A fitted model's guesses (not calculations).

ML-DFT-r2SCAN gives Sr2Au2Al (No. 15) a reflectivity (550 nm) of 67.6 %.

ML-DFT-r2SCAN predicts that SrAu2InIr (I-4m2) has a reflectivity (550 nm) of 56.2 %.

ML-r²SCAN+rVV10 gives Cu3Br3F (No. 160) a reflectivity (550 nm) of 9.5 %.

ML-DFT-r2SCAN predicts that ZrIrMo (No. 74) has a reflectivity (550 nm) of 60.6 %.